Values estimated by a neural network for known or invented materials (not simulated directly):

ML-DFT (r2SCAN) gives Ni3Ca2SrAs4 [I4/mmm, #139] a shear modulus G of 38.8 GPa.
ML-DFT (r2SCAN) predicts that Ca3Be4InP5F8 [I4/mmm] has a shear modulus G of 39.4 GPa.
ML-DFT (r2SCAN) gives Zr2Zn [I4/mmm] a shear modulus G of 43.3 GPa.
ML-DFT (r2SCAN) gives Cd3Zr6Y6O8 [P4_2, #77] a shear modulus G of 66 GPa.